# Surrogate-model predictions for possibly hypothetical materials

With ML-r2SCAN meta-GGA, we obtain for orthorhombic SrRu2Ge2 [Ibam] a modulus of rigidity of 47.7 GPa. With ML-r²SCAN+rVV10, we obtain for triclinic Ba2LaInTe5 [P-1] (evaluated at temperature T = 300 K) a κL (isotopically pure) of 0.72 W m-1 K-1. Calculations on As_N in cubic antiperovskite Sr3AsN with ML-HSE06 hybrid DFT (remark: further charges may be stable) yield a (+/0) donor level above the valence band of 0.21 eV. With ML-r2SCAN meta-GGA, we obtain for a-B2O3-Ta2O5 (molar ratio 57:43) (remark: a learned potential made the glass) a static relative permittivity εr of 9.8. With ML-r2SCAN meta-GGA, we obtain for the (11-20) surface of Sc3Ir4Ga [R-3m] a CH3 adsorption energy using the regularized-restored SCAN (r²SCAN) functional of 0.00 eV. With ML-r2SCAN meta-GGA, we obtain for orthorhombic SrRaOS [Cmc21] (evaluated at temperature T = 300 K) a κL (isotopically pure) of 2.64 W m-1 K-1. Calculations on monoclinic AlNbMoO6 [P21] (evaluated at temperature T = 300 K) with ML-r²SCAN+U yield a κL (isotopically pure) of 10.0 W m-1 K-1. With ML-r²SCAN+rVV10 with HSE06 band edges, we obtain for single-layer MoSSe (Se side down) in contact with PdTe2 (remark: this method failed a lab check) a barrier height ΦBn of 1.09 eV.